{"compound": "IrPdZnAl", "space_group": "P4mm", "method": "ML-r2SCAN", "ΔHf [eV/atom]": -0.75}
{"compound": "Os/BP(001)", "method": "ML-r2SCAN with HSE06 band edges", "remark": "this method failed a lab check", "electron barrier height [eV]": 1.18}
{"compound": "B2 Hf4 K2 O14 Sr1", "space_group": "P213, #198", "method": "ML-r2SCAN", "hole effective mass [m0]": 13.9}
{"compound": "post-perovskite CaPtO3(010)/hexagonal BN(0001) heterostructure", "method": "ML-r2SCAN+rVV10 with HSE06 band edges", "valence band offset (CaPtO3 relative to BN) [eV]": 2.46}
{"compound": "ZrZn/AlGaAs2(001)", "method": "ML-r2SCAN", "interfacial energy per unit area (γ_int) [J/m^2]": -0.04}
{"compound": "amorphous Si91La9 oxynitride with 16% N", "method": "ML-r2SCAN+rVV10", "remark": "a learned potential made the glass", "ΔEf [eV/atom]": -2.67}
{"compound": "Ga5As4", "space_group": "I-4m2", "method": "ML-r2SCAN+rVV10", "shear elastic modulus [GPa]": 35.5}
{"compound": "amorphous Te60S29Al11 oxide", "method": "ML-r2SCAN+rVV10", "remark": "a learned potential made the glass", "dens. [g/cm^3]": 4.66}
{"compound": "Cu3 Mg2 O7", "space_group": "Cmc21, #36", "system": "magnesium–copper anti-site defect pair, charge: 0", "method": "ML-r2SCAN+U", "energy cost of swapping two nearby atoms [eV]": 0.77}
{"compound": "single-layer MoTe2/Nb(110)", "method": "ML-r2SCAN+rVV10 with HSE06 band edges", "remark": "this method failed a lab check", "electron barrier height [eV]": 0.62}
{"compound": "Cu2 Ru1 Sc2 (001) surface", "space_group": "I4/mmm, #139", "method": "ML-r2SCAN", "adsorption energy of NH3 calculated with the r²SCAN functional [eV]": -0.84}
{"compound": "Nb5 Ni4 Ta10 Ti15", "space_group": "P4/m, #83", "method": "ML-r2SCAN", "K0 [GPa]": 159}
{"compound": "AuBiS2", "space_group": "Cc", "system": "Bi on S's site", "method": "ML-r2SCAN with HSE06 band edges", "remark": "further charges may be stable", "(+/0) charge transition level above the VBM [eV]": 0.60}
{"compound": "Mn1 Sn1 Zn2", "space_group": "Fm-3m, #225", "method": "ML-r2SCAN, from the Fermi surface", "average Drude plasma frequency [eV]": 6.44}
{"compound": "Ag3 I7 K1 Li3", "space_group": "P21212, #18", "method": "ML-r2SCAN+rVV10", "electron effective mass m* [m0]": 0.34}
{"compound": "O12 Y4 Zr3", "space_group": "P-1, #2", "method": "ML-HSE06", "clamped-ion dielectric permittivity ε(∞)": 3.95}
{"compound": "CuO2", "space_group": "P-3m1", "method": "ML-PBEsol", "shear elastic modulus [GPa]": 48.3}
{"compound": "K0.5Na0.5TaO3/PbSnO3 on GdScO3(001)", "method": "an ML model of a dielectric-dependent hybrid + spin-orbit coupling", "remark": "this method failed a lab check", "conduction band offset (PbSnO3 relative to K0.5Na0.5TaO3) [eV]": -0.09}
{"compound": "a-SiO2/(Ac,Tm)Ox/a-HfO2 (Ac:Tm = 50:50 in the interlayer)", "method": "ML-r2SCAN", "remark": "a learned potential made the glass; this method failed a lab check; the HfO2 is largely crystalline", "ΔVth [V]": -0.433}
{"compound": "Au2 Ir1 Sr8 (20-1) surface", "space_group": "C2/m, #12", "method": "ML-r2SCAN+rVV10", "electron work function [eV]": 2.66}
{"compound": "tetragonal Mo5Si3(100)/β-Zr2N2S(0001)", "method": "ML-r2SCAN+rVV10", "remark": "this method failed a lab check", "ideal work of separation [J/m^2]": 2.33}
{"compound": "HfSi3/amorphous HfO2 interface", "method": "ML-r2SCAN", "remark": "a learned potential made the glass; this method failed a lab check", "effective gate work function φm,eff [eV]": 3.85}
{"compound": "Ag4 Hf3 P4", "space_group": "Immm, #71", "method": "ML-r2SCAN", "predicted band-gap energy [eV]": 0.00}
{"compound": "Au4 Mg2 Pd3", "space_group": "C2/m, #12", "method": "ML-r2SCAN", "bare plasma frequency ωpl [eV]": 5.89}
{"compound": "Hf1 Te6", "space_group": "C2/m, #12", "method": "ML-r2SCAN+D4", "shear elastic modulus [GPa]": 13.1}
{"compound": "Dy2 In1 Pd2", "space_group": "P4/mbm, #127", "method": "ML-r2SCAN", "bare plasma frequency ωpl [eV]": 3.93}
{"compound": "Cu1 Na1 S3 Zr1", "space_group": "Cmcm, #63", "system": "Nb dopant on a Zr site", "method": "ML-r2SCAN with HSE06 band edges", "remark": "further charges may be stable", "(+/0) charge transition level above the VBM [eV]": 0.75}
{"compound": "C1 La3 P2 Y3", "space_group": "P-3m1, #164", "method": "ML-r2SCAN", "ΔHf [eV/atom]": -0.88}
{"compound": "Ru1 Sn1 (110) surface", "space_group": "P21/m, #11", "method": "ML-r2SCAN", "electron work function [eV]": 4.59}
{"compound": "a-Ga3AsTe6", "method": "ML-HSE06", "remark": "a learned potential made the glass", "predicted bandgap without tail states [eV]": 1.53}
{"compound": "As2 O1 S1 Se1", "space_group": "C2/m, #12", "method": "ML-r2SCAN+rVV10", "predicted band-gap energy [eV]": 1.16}
{"compound": "Ni(111) bonded to BaWO4(001)", "method": "ML-r2SCAN+rVV10 with HSE06 band edges", "electron barrier height [eV]": 2.07}